These calculated values have been blurred a little, so none is exact

Task: estimate the approximate HSE06 result for phosphorus at a carbon site next to sulfur in place of one carbon atom in diamond (C).
Answer: charge transition level (+1/-1) below the conduction band minimum 1.21 eV

Task: estimate the approximate r2SCAN result for H_i in Ti (hcp).
Answer: hopping barrier for long-range diffusion (in all three dimensions) 0.5 eV

Task: estimate the approximate HSE06 result for a Cu interstitial beside C at a Si site in α-quartz SiO2 (remark: C_Si–Cu_i can rearrange into a lower defect).
Answer: binding energy of the complex formed via C_Si(0) + Cu_i(+1) → C_Si–Cu_i(+1) -0.12 eV

Q: What does approximate HSE06 give for one C atom in place of a host O atom directly beside one Y atom in place of a host Zr atom in baddeleyite (ZrO2)?
A: The fixed-charge binding energy for C_O(0) + Y_Zr(-1) → C_O–Y_Zr(-1) is 0.51 eV.

Q: What does approximate HSE06 give for a complex of La replacing an Al atom and the Al vacancy in α-Al2O3 (remark: La_Al–v_Al(0) can rearrange into a lower defect; the host may rearrange around La_Al–v_Al(0); La_Al–v_Al can rearrange into a lower defect)?
A: The ε(0/-1) above the valence band maximum is 2.24 eV.

Q: What does approximate HSE06 give for Ca interstitial in charge state +2 in HfO2 (P21/c) (monoclinic)?
A: The long-range migration barrier (within the (-1 0 2) plane) is 2.39 eV.

Task: estimate the approximate HSE06 result for the +2 state of mobile interstitial Zn in GaN (P63mc) (wurtzite).
Answer: rate-limiting migration barrier (within the (0 0 1) plane) 0.73 eV

Q: What does approximate HSE06 give for a nearest-neighbor pair of an O vacancy and substitutional Na on the Sr sublattice in tetragonal SrTiO3 (remark: sensitive to the host's soft mode; the perfect host can distort, which the reference lacks)?
A: The binding energy when E_F lies at mid-gap is 0.02 eV.

Task: estimate the approximate HSE06 result for the nearest-neighbour pair of Hf substituting for In and the Li_Zn substitutional defect in InGaZnO4 (P2/m) (an ordered alloy).
Answer: binding energy (positive if they attract) (Hf_In(+1) + Li_Zn(+1) → Hf_In–Li_Zn(+2)) 0.06 eV

Task: estimate the approximate HSE06 result for the nearest-neighbour configuration of Li substituting for Ga and one C atom in place of a host O atom in β-Ga2O3 (C2/m) (remark: C_O–Li_Ga(-1) has rearranged away from the named sites).
Answer: energy lowering upon pairing, C_O(+1) + Li_Ga(-2) → C_O–Li_Ga(-1) 1.17 eV

Q: What does approximate HSE06 give for the Be_Si-F_i complex in 4H-SiC (P63mc) (remark: Be_Si–F_i can rearrange into a lower defect)?
A: The location of ε(0/-1) above the valence band edge is 1.29 eV.

Q: What does approximate r2SCAN give for Al(i) in charge state +1 in MoS2 (P63/mmc) (bulk 2H)?
A: The migration energy (within the (0 0 1) plane) is 1.58 eV.

Task: estimate the approximate r2SCAN result for the Bi_Ge–V_Ge complex, q = -2 in germanium (unpaired electrons: 1) (remark: At the lowest form or the saddle a carrier is only weakly bound, and spreads over much of the supercell; The program warned of excitonic_instability at the lowest form or on the highest hop, so an electronic state may not be the lowest).
Answer: rate-limiting migration barrier (in all three dimensions) 1.12 eV

Task: estimate the approximate HSE06 result for a complex of a La_Zr substitution and a W_Hf substitution in Hf0.5Zr0.5O2 in hafnia's polar orthorhombic form, with Hf and Zr in alternate (001) planes.
Answer: binding energy (positive if they attract) (La_Zr(0) + W_Hf(+2) → La_Zr–W_Hf(+2)) -0.11 eV

Q: What does approximate HSE06 give for an aluminum vacancy in wurtzite AlN (remark: v_Al can rearrange into a lower defect)?
A: The location of ε(+1/0) above the valence band edge is 1.34 eV.

Q: What does approximate HSE06 give for Nb on Ti's site in rutile (TiO2) (remark: sensitive to the host's soft mode)?
A: The transition level above valence band (+1/0) is 3.78 eV.

Q: What does approximate HSE06 give for tellurium on the phosphorus site beside a silicon atom occupying a gallium site in zinc-blende GaP (F-43m)?
A: The binding energy (positive if they attract) (Si_Ga(+1) + Te_P(+1) + 2 e⁻ → Si_Ga–Te_P(0)) is 0.86 eV.

Q: What does approximate r2SCAN give for Cl migration by the vacancy mechanism in Sc2O3 (Ia-3) (bixbyite, on O's site, paired with a vacancy of O, charge +3)?
A: The activation energy for migration (in all three dimensions) is 1.92 eV.

Task: estimate the approximate HSE06 result for a complex of a Cl_Te substitution and Ga in place of one Cd atom in zinc-blende CdTe (F-43m).
Answer: distance of the +2/0 level below the conduction band 0.58 eV

Task: estimate the approximate HSE06 result for the S_P-Si_In complex in zinc-blende InP.
Answer: +2/+1 level, VBM-referenced 1.71 eV

Q: What does approximate HSE06 give for an indium atom occupying a tin site next to a vacancy on the tin site in litharge-type SnO?
A: The binding energy in the neutral charge state is 0.39 eV.

Task: estimate the approximate HSE06 result for fluorine substituting for oxygen paired with a hydrogen interstitial in cubic Y2O3 (Ia-3).
Answer: binding energy (positive if they attract) (between neutral defects) 3.57 eV

Task: estimate the approximate HSE06 result for vacancy-assisted N on S sites (with V_S) [+1] in zinc-blende ZnS.
Answer: kinetic barrier to long-range diffusion (in all three dimensions) 3.41 eV

Q: What does approximate HSE06 give for interstitially diffusing Ru in the 0 charge state in GaAs (zinc-blende, unpaired electrons: 2) (remark: The search reached its limit of time before it had tried every likely hop, so a lower path is likelier than usual)?
A: The hopping barrier for long-range diffusion (in all three dimensions) is 0.87 eV.